formula	space group	system	functional	remark	result
Sb15RhSi8O32	P-1	(010) surface	ML-r2SCAN+U	-	ionization potential 4.86 eV
Si1−xGex (x = 0.65625)/Si1−xSnx (x = 0.09375) heterojunction, coherently strained to (001)-oriented Si0.5Ge0.5	-	-	ML-HSE06 + spin-orbit coupling	this method failed a lab check	hole barrier from the first layer into the second 0.29 eV
orthorhombic TiV2Fe3B4(001) surface	Amm2	-	ML-r2SCAN	-	surface energy 3.23 J/m2
hexagonal BaZn(BO3)Cl	P-6	boron vacancy (VB)	ML-r2SCAN with HSE06 band edges	further charges may be stable	transition level above valence band (0/-1) 2.70 eV
Cd3Sn/ZrO2 interface	-	-	ML-r2SCAN	a learned potential made the glass; this method failed a lab check	effective work function 4.02 eV
InxGa1−xAs (x = 0.3125)/In0.875Al0.125As0.375P0.625 heterojunction, coherently strained to (110)-oriented Ge	-	-	ML-HSE06 + spin-orbit coupling	this method failed a lab check	electron barrier from the first layer into the second 0.09 eV
orthorhombic calcium metatantalate (CaTa2O6)	Pnma	(010) surface plane, from the bulk band edges	ML-HSE06	-	ionization potential 7.78 eV
tetragonal BeCaSi2As4	I-4	antimony on the silicon site (SbSi)	an ML model of the study of a defect (r2SCAN, against HSE06's band edges)	further charges may be stable	defect's formation energy in mid-gap, under the growth that favours it 1.15 eV
orthorhombic MnNbZn2Ga4Rh8	Pmm2	-	ML-r2SCAN	-	predicted band gap 0.00 eV
hexagonal monocalcium aluminate	-	oxygen interstitial (O_i), defect formation energy minimized over growth conditions	ML-r2SCAN with HSE06 band edges	further charges may be stable	formation energy with Fermi level in mid gap 1.91 eV
ScW2Mo	P3m1	-	ML-r2SCAN	-	bulk modulus 199 GPa
rhombohedral Rh4AlSi3(0001) surface	R3	-	ML-r2SCAN	-	surface energy 1.79 J/m2
SbO(PO4)	Fddd	(111) surface, from the bulk band edges	ML-HSE06	-	ionization potential 9.66 eV
tetragonal Ni2MgSiTe4(101) surface	I-42m	from the bulk band edges	ML-r2SCAN+rVV10	-	ionization potential 4.96 eV
rhombohedral Ba19Ca6Ta6Al6	R3m	-	ML-r2SCAN	-	plasma frequency 1.07 eV
hexagonal Ni3As2O8	P-6m2	-	ML-r2SCAN+U	-	mean linear thermal expansion at 300 K 6.9 ppm/K
orthorhombic BaPdBi2	Cmmm	-	ML-r2SCAN+rVV10	-	plasma frequency 3.29 eV
amorphous As63Ti37 oxynitride with 17% N	-	-	ML-r2SCAN	a learned potential made the glass	predicted gap with tail states 2.19 eV
Er on top of InAs(110)	-	-	ML-r2SCAN	-	interface energy -3.46 J/m²
rhombohedral arsenic trifluoride (AsF3)	R-3	(10-11) surface plane, from the bulk band edges	ML-HSE06	-	ionization potential 8.57 eV
tetragonal TmGdSe2Cl2	P4mm	-	ML-r2SCAN+rVV10	-	formation energy -2.40 eV/atom
AlxGa1−xP (x = 0.75)/AlAs1−xPx (x = 0.625) heterojunction, coherently strained to (001)-oriented GaAs	-	-	ML-HSE06 + spin-orbit coupling	this method failed a lab check	hole barrier from the first layer into the second 0.01 eV
hexagonal LaNiSn(10-10) surface	P-62m	-	ML-RPBE	-	adsorption energy of S by RPBE -2.65 eV
monoclinic Ca3YMn4O12	Pm	-	ML-r2SCAN+U	-	shear modulus 96 GPa
Pd5In3 on InAlP2(110)	-	-	ML-r2SCAN	-	interface energy 0.71 J/m²
LaAlO3(110) [Pm-3m]/Ca2SnO4(010) [Pbam] interface	-	-	ML-r2SCAN+rVV10	this method failed a lab check	work of separation 1.88 J/m²
tetragonal MgCdSi2P4	I-4	Cd_Mg–Mg_Cd double antisite, charge: 0	ML-r2SCAN	-	energy to exchange two nearby atoms -0.01 eV
Sr2CaZn16C3N7	Pmn21	-	ML-r2SCAN+rVV10	-	formation energy -0.30 eV/atom
SnF4(001) [I4/mmm] contacted by NbRu(101) [P4/mmm]	-	-	ML-r2SCAN+rVV10 with HSE06 band edges	this method failed a lab check	electron barrier 0.12 eV
amorphous Ti64Si36 oxynitride with 24% N	-	-	an ML model of a learned potential	-	density 3.65 g/cm³
ZnSe/Zn0.9375Mg0.0625Se on InP(001)	-	-	ML-HSE06 + spin-orbit coupling	this method failed a lab check	hole barrier from the first layer into the second 0.05 eV
ZrNi2Ga on top of 6H-SiC(000-1)	-	-	ML-r2SCAN	-	interface energy 1.33 J/m²